Rough figures, taken from calculations and perturbed at random.

Within the approximate HSE06 approximation, the E_bind (positive = bound) for neutral defects for the zirconium-vacancy pair (Zr(In)–V(In)) in cubic In₂O₃ takes the value about 1.8 eV.
Estimated ideal work of separation (W_sep) for P6₃/mmc GaS(0001)/R-3m RbSmS₂(0001) (approximate r2SCAN+rVV10): about 0.27 J/m2.
The approximate r2SCAN (Ansatz, on VASP's structure) prediction for the segregation energy E_seg from the bulk of S for Si in plane 1 (site 2, with 2 Ti and 3 Si as neighbours) at a contact of amorphous Ti0.50Si0.50 on Si, sample 13 is -1.43 eV.
For the Al₀.₈₁₂₅In₀.₁₈₇₅As/GaP₀.₄₃₇₅As₀.₅₆₂₅ interface, (001) orientation, at the in-plane lattice constant of GaAs, the approximate HSE06 + spin-orbit coupling CBO (GaAs₀.₅₆₂₅P₀.₄₃₇₅ relative to In₀.₁₈₇₅Al₀.₈₁₂₅As) is 0.0 eV.
In the case of B for Si in plane 2 (site 1, with 4 Si as neighbours) at a contact of amorphous Ti0.50(Si,Ge)0.50 on Si0.5Ge0.5, sample 3, the n-SBH change from approximate r2SCAN (VASP, relaxed) is 0.3 eV.
For the change in the band offsets of AlAs relative to GaAs of P_As at the AlAs/GaAs(001) interface (1.56 x 10^14 cm^-2), approximate HSE06 yields about 0.00 eV.
